Learned estimates of DFT results for known or invented materials (not calculations):

- tetragonal Ta4NiGe (I422): ML-r2SCAN meta-GGA ΔE_f -0.36 eV per atom
- monoclinic Zr(PO4)F (C2/c): ML-r2SCAN meta-GGA ΔE_f -3.18 eV per atom